Rough figures, taken from calculations and perturbed at random

* 4H-SiC, boron atom occupying a silicon site: approximate HSE06 (remark: at or just beyond a band edge in HSE06) thermodynamic charge transition level (+1/0) from the valence band 0.27 eV
* HfSiO4 (I41/amd), nitrogen substituting for oxygen beside lanthanum in place of one hafnium atom: approximate HSE06 (remark: La_Hf–N_O(+1) has rearranged away from the named sites; the host may rearrange around La_Hf–N_O(+1); the host may rearrange around La_Hf–N_O(+3)) transition level above valence band (+3/+1) 1.18 eV
* beta-Ga2O3 (C2/m), S_O substitutional defect adjacent to substitutional Hf on the Ga site: approximate HSE06 (remark: Hf_Ga–S_O(+5) may not be converged; the host may rearrange around Hf_Ga–S_O(+5)) transition level above valence band (+5/+3) 0.85 eV
* monoclinic HfO2 (P21/c), Mg-on-Hf substitution next to Lu substituting for Hf: approximate HSE06 (remark: the host may rearrange around Lu_Hf–Mg_Hf(+2); the host may rearrange around Lu_Hf–Mg_Hf(+1)) +2/+1 charge-state transition energy above the VBM 0.11 eV
* wurtzite AlN, single N vacancy paired with substitutional Mg on the Al site at nearest-neighbour distance: approximate HSE06 energy of the 0/-1 transition above the valence band top 4.99 eV
* wurtzite GaN (P63mc), Li on the Ga sublattice and Be on the Ga sublattice side by side: approximate HSE06 (remark: the host may rearrange around Be_Ga–Li_Ga(+1); the host may rearrange around Be_Ga–Li_Ga(0)) thermodynamic charge transition level (+1/0) from the valence band 0.55 eV